Rough figures, taken from calculations and perturbed at random

corundum (Al2O3), Y_Al-Zr_Al pair; approximate HSE06 (remark: some electrons of Y_Al–Zr_Al(-2) may be the host's own); fixed-charge binding energy for Y_Al(0) + Zr_Al(-1) + e⁻ → Y_Al–Zr_Al(-2): 1.11 eV